Learned estimates of DFT results for possibly hypothetical materials:

- ZrN–In₂AsP (001) interface: ML-DFT-r2SCAN interface energy 1.26 J/m²
- La₂B₈O₁₅ (P2/c): ML-DFT-r2SCAN hole mass 6.2 m_e
- Y₃Nb/a-ZrO₂: ML-DFT-r2SCAN (remark: a learned potential made the glass; this method failed a lab check) effective work function 3.57 eV
- Ag (Fm-3m), dilute Pt solute: ML-DFT-r2SCAN heat of solution from its element -0.01 eV
- a-In₂O₃ deposited on Si: ML-r2SCAN with hybrid band edges (remark: a learned potential made the glass; this method failed a lab check) electron barrier -1.58 eV
- interface of KₓAg₁₋ₓTaO₃ (x = 0.5) with KNbₓSb₁₋ₓO₃ (x = 0.25) (substrate: NaTaO₃(001)): an ML model of a dielectric-dependent hybrid+SOC (remark: this method failed a lab check) electron barrier from the first layer into the second -0.63 eV
- TiO2 (I41/amd), interstitial H, in the growth that favours it most: ML-r2SCAN with HSE06 band edges (remark: further charges may be stable) formation energy with Fermi level in mid gap -0.46 eV
- a-La₄₃N₂₀H₃₇ (ρ = 2.561 g/cm³): ML-r2SCAN+rVV10 (remark: a learned potential made the glass) formation energy -0.92 eV/atom